# Approximate values from a learned model for possibly hypothetical materials (not calculations)

1. platinum manganese (001)/RbLaS2(10-14) interface: ML-r2SCAN+rVV10 (remark: this method failed a lab check) work per unit area to separate the interface into two free surfaces 1.17 J m⁻²
2. Al2GaSnPSe2S (Cc, No. 9), S and Ga on each other's sites, charge: 0: ML-r²SCAN energy cost of swapping two nearby atoms 3.54 eV
3. gallium nitride/InGaN (6.25% In) interface, coherently strained to (0001)-oriented In0.3125Al0.5625Ga0.125N: ML-HSE06 + spin-orbit coupling (remark: this method failed a lab check) ΔEc (In0.0625Ga0.9375N relative to GaN) -0.13 eV
4. Y6PtTe5 (001) (C2/m, No. 12): ML-r2SCAN+rVV10 vacuum work function 3.81 eV
5. Si0.15625Ge0.84375/ZnS0.25Se0.75 on InP(001): ML-HSE06 + spin-orbit coupling (remark: this method failed a lab check) ΔEc (ZnS0.25Se0.75 relative to Si0.15625Ge0.84375) 0.28 eV
6. Nb3Pb/germanium(001) metal-semiconductor junction: ML-r2SCAN with HSE06 band edges (remark: this method failed a lab check) n-type Schottky barrier height 0.53 eV
7. amorphous GeSeS (atomic ratio Ge:Se:S = 18:8:74): an ML model of a learned potential mass density 2.38 g/cm^3
8. Mg2SnGeAs4 (I-4, No. 82): ML-r2SCAN+rVV10 electron effective mass 0.119 mₑ
9. Cu2B2SeS3 (C2, No. 5), Se on the B site (SeB): ML-r2SCAN with HSE06 band edges (remark: further charges may be stable) ε(0/-1) − Ev 1.21 eV
10. C12H14N2 (10-1) (P21, No. 4), from the bulk band edges: ML-r2SCAN+rVV10 valence band maximum below the vacuum level 5.44 eV
11. magnesium sulfide (100)/RbLuSe2(10-14): ML-r2SCAN+rVV10 with HSE06 band edges ΔEv (MgS relative to RbLuSe2) -0.91 eV
12. bilayer TiGeTe4: ML-r2SCAN+rVV10 (remark: this method failed a lab check) energy per unit area required to separate the layers 0.352 J m⁻²
13. C24H16Cu4N30 (Pnma, No. 62): ML-r²SCAN static dielectric constant ε0 4.14
14. Cs4SrMg3Cl12 (Im-3m): ML-r2SCAN+rVV10 electron effective mass 0.40 mₑ
15. Na3Ni2RuO6 (C2/m, No. 12): ML-r2SCAN+U mh 4.5 mₑ
16. YNi4Ag2 (R-3m, No. 166): ML-r²SCAN estimated energy gap 0.00 eV